At the ML-r²SCAN level, AgGaO8W2 in C2/c, #15 shows a highest longitudinal phonon frequency at gamma of 950 cm-1.